Estimates, from a fitted model

For each compound: ML-estimated Debye temperature [kelvin]; ML-estimated thermal conductivity [W/(m K)]
InCu2V: 260 21.3
ZrSP: 440 6.9
SnAsRuO5: 350 3.51
Ni2SnLu2: 240 23.5
Ru2Yb: 230 13.7
Bi2Co3.5S1.6O0.4: 210 1.38
CuCsSe: 160 1.32
AlRuTa: 350 13.4
VNbNd: 180 8.0
Ta2SnC (P63/mmc): 300 30.6
BiMgMn: 200 2.64
Eu2O6Sn: 390 5.6
ZnBe2As2: 390 7.2
La10Si3Rh7: 180 1.59
Pt4Zr2Pr3: 190 9.5
Nb7Ru3B8: 630 26.2